Machine-learning estimates, not calculations

Task: estimate the ML-predicted hybrid DFT (HSE06) result for a Ga-for-La substitution neighboring a Si-for-Al substitution in rhombohedral lanthanum aluminate in R-3c.
Answer: binding energy ((Ga(La)–Si(Al))⁺² formed from Ga(La)⁺¹ + Si(Al)⁺¹, positive means attraction) 0.04 eV